Estimated by a model fitted to DFT

| Crystal | Functional | Remark | Work of separation [J/m²] |
|---|---|---|---|
| Fm-3m ScSb(100) on P63/mmc PdTe(10-10) | estimated r²SCAN+rVV10 | - | 0.69 |
| NbSe2(0001) covered by IrO2(110) | estimated r²SCAN+rVV10 | - | 0.51 |
| SnSe(100) [Pnma] covered by Cu2SiS3(010) | estimated r²SCAN+rVV10 | - | 0.28 |
| Fd-3m PrPt2(100) on Fm-3m LiCl(100) | estimated r²SCAN+rVV10 | this method failed a lab check: work of separation | 0.58 |
| AlSb(100) covered by WB(001) | estimated r²SCAN+rVV10 | this method failed a lab check: work of separation | 1.83 |
| PbI2(0001) [4H polytype] covered by Mg2NF(101) | estimated r²SCAN+rVV10 | - | 0.32 |
| Fm-3m Cu(110) on Fd-3m Ti2C(110) | estimated r²SCAN+rVV10 | - | 4.06 |
| TaGe2(10-11) covered by Ta2C(10-10) | estimated r²SCAN+rVV10 | - | 4.56 |
| Li2S(110) covered by Cu3TaS4(110) | estimated r²SCAN+rVV10 | - | 0.78 |
| Sr2NI(10-14) covered by Rh(110) | estimated r²SCAN+rVV10 | this method failed a lab check: work of separation | 1.72 |
| Pnma Sr3GeO(100) on P42/nmc ZrO2(100) | estimated r²SCAN+rVV10 | - | 1.16 |
| TiC(100) covered by Nb4N5(001) | estimated r²SCAN+rVV10 | - | 2.15 |
| NiPS3(001) covered by Pt2Ge(11-21) | estimated r²SCAN+rVV10 | this method failed a lab check: work of separation | 0.67 |
| YNiBi(110) covered by Cu(110) | estimated r²SCAN+rVV10 | this method failed a lab check: work of separation | 2.44 |
| Ca2PI(0001) covered by Sb2Te2Se(0001) | estimated r²SCAN+rVV10 | - | 0.17 |
| VTc(110) covered by Fe3Al2Si4(010) | estimated r²SCAN+rVV10 | - | 3.79 |
| NaF(001) (rock salt structure) covered by Ba(110) | estimated r²SCAN+rVV10 | this method failed a lab check: a work of adhesion's change between two substrates | 0.23 |
| Fe3Al2Si4(010) covered by MnBi(10-10) | estimated r²SCAN+rVV10 | - | 1.66 |
| SiO2(101) [P4_12_12] covered by TiAl3(112) | estimated r²SCAN+rVV10 | this method failed a lab check: work of separation | 2.26 |
| I4/mcm Co2B(101) on I4/mmm VNi3(101) | estimated r²SCAN+rVV10 | - | 5.75 |
| MgAl2Se4(0001) covered by CdUO4(010) | estimated r²SCAN+rVV10 | - | 0.26 |
| Mo-terminated Mo2B(001) (CuAl2 structure) covered by Zn(0001) | estimated r²SCAN+rVV10 | this method has passed no lab check, and failed one on pairs that react | 3.3 |
| RbN3(101) covered by CdZnTe2(001) [zincblende (100)] | estimated r²SCAN+rVV10 | - | 0.39 |
| Co2MnSi(111) covered by SrHg(100) | estimated r²SCAN+rVV10 | - | 2.57 |
| NaLuS2(0001) covered by Pd4S(001) | estimated r²SCAN+rVV10 | this method failed a lab check: work of separation | 0.98 |
| Cmc21 MoP2(010) on Pnma Cr3C(001) | estimated r²SCAN+rVV10 | - | 5.07 |
| PtSn(10-10) covered by Mo2N(100) | estimated r²SCAN+rVV10 | - | 2.29 |
| Bi(0001) on Sr2TiO4(001) (K2NiF4 structure) | estimated r²SCAN+rVV10 | this method failed a lab check: a work of adhesion's change between two substrates | 0.36 |
| Rh(001) on NbSi2(0001) (C40 structure) | estimated r²SCAN+rVV10 | this method has passed no lab check, and failed one on pairs that react | 5.28 |
| Pnma Ni2Si(101) on P6/mmm YB2(11-20) | estimated r²SCAN+rVV10 | - | 3.43 |
| Y2Si2O7(110) (thortveitite structure) covered by La(111) | estimated r²SCAN+rVV10 | this method failed a lab check: a work of adhesion's change between two substrates | 1.23 |
| YP(100) covered by LaZn5(10-10) | estimated r²SCAN+rVV10 | - | 1.54 |